Properties predicted by machine learning for materials that may not exist:

With ML-r2SCAN, we obtain for Cu2TiRe4Si4 (Immm) a shear modulus of 135 GPa.

Calculations on LaGd₇O₁₂ (No. 15) with ML-r2SCAN yield a shear modulus of 55 GPa.

With ML-r2SCAN, we obtain for WMnCo (No. 74) a shear modulus of 128 GPa.

With ML-r2SCAN, we obtain for Li3MgSnH12Pt5 (Pm) a shear modulus of 30.0 GPa.